Formula, Method, Grain boundary segregation free energy [eV]
bromine in hexagonal close-packed cobalt at 750 K, ML-r2SCAN meta-GGA, -1.09
Tc solute in Ti at 550 K, ML-r2SCAN meta-GGA, -0.44
O solute in Ta at 900 K, ML-r2SCAN meta-GGA, -1.31
Ti in Ir at 850 K, ML-r2SCAN meta-GGA, -0.20
Na solute in Ag at 450 K, ML-r2SCAN meta-GGA, -0.28
La in Al at 850 K, ML-r2SCAN meta-GGA, -1.79
Br solute in Cu at 800 K, ML-r2SCAN meta-GGA, -1.10
zirconium in hexagonal close-packed cobalt at 650 K, ML-r2SCAN meta-GGA, -0.89